Surrogate-model predictions (not calculations)

1L ZrS<sub>2</sub> in contact with Ga(010) / ML-r2SCAN+rVV10 / work of separation without relaxation: 0.86 J/m^2
1L ZrS<sub>2</sub> in contact with Sb(0001) / ML-r2SCAN+rVV10 / work of separation without relaxation: 0.28 J/m^2
1L Bi<sub>2</sub>Te<sub>3</sub> in contact with Ta(110) / ML-r2SCAN+rVV10 / work of separation without relaxation: 3.82 J/m^2
1L ZrS<sub>2</sub> in contact with Ag(100) / ML-r2SCAN+rVV10 / work of separation without relaxation: 0.88 J/m^2
monolayer ZrSe3 on Co(0001) / ML-r2SCAN+rVV10 / work of separation without relaxation: 1.86 J/m^2
1L α-In<sub>2</sub>Se<sub>3</sub> (tetrahedral In down) in contact with PdTe<sub>2</sub> / ML-r2SCAN+rVV10 / work of separation without relaxation: 0.28 J/m^2
1L GeS in contact with Rh(111) / ML-r2SCAN+rVV10 / work of separation without relaxation: 2.50 J/m^2
1L PdSe<sub>2</sub> in contact with Ag(111) / ML-r2SCAN+rVV10 / work of separation without relaxation: 0.99 J/m^2
1L MoSi<sub>2</sub>N<sub>4</sub> in contact with HfN(100) / ML-r2SCAN+rVV10 / work of separation without relaxation: 0.83 J/m^2
1L MoSe<sub>2</sub> in contact with Cd(10-10) / ML-r2SCAN+rVV10 / work of separation without relaxation: 0.43 J/m^2
1L PtSe<sub>2</sub> in contact with Ni(111) / ML-r2SCAN+rVV10 / work of separation without relaxation: 1.63 J/m^2
monolayer Bi2Se3 on Ti2CCl2 / ML-r2SCAN+rVV10 / work of separation without relaxation: 0.24 J/m^2
1L α-In<sub>2</sub>Se<sub>3</sub> (tetrahedral In down) in contact with Mo(110) / ML-r2SCAN+rVV10 / work of separation without relaxation: 5.17 J/m^2
1L ZrNCl in contact with Ru(10-10) / ML-r2SCAN+rVV10 / work of separation without relaxation: 0.59 J/m^2
1L WS<sub>2</sub> in contact with Ag(100) / ML-r2SCAN+rVV10 / work of separation without relaxation: 0.68 J/m^2
1L HfSe<sub>2</sub> in contact with HfN(100) / ML-r2SCAN+rVV10 / work of separation without relaxation: 1.63 J/m^2
1L GaS in contact with Pt(110) / ML-r2SCAN+rVV10 / work of separation without relaxation: 1.27 J/m^2
1L arsenene in contact with NiAl(110) / ML-r2SCAN+rVV10 / work of separation without relaxation: 1.11 J/m^2
1L ZrNCl in contact with ZrSiSe / ML-r2SCAN+rVV10 / work of separation without relaxation: 0.23 J/m^2
1L PdSe<sub>2</sub> in contact with ZrSiTe / ML-r2SCAN+rVV10 / work of separation without relaxation: 0.29 J/m^2
monolayer PdS2 on Ni(100) / ML-r2SCAN+rVV10 / work of separation without relaxation: 2.70 J/m^2
1L GaTe in contact with Ni(111) / ML-r2SCAN+rVV10 / work of separation without relaxation: 1.14 J/m^2
monolayer PdSe2 on IrTe2 / ML-r2SCAN+rVV10 / work of separation without relaxation: 0.33 J/m^2
1L Bi<sub>2</sub>Te<sub>3</sub> in contact with Pb(111) / ML-r2SCAN+rVV10 / work of separation without relaxation: 0.43 J/m^2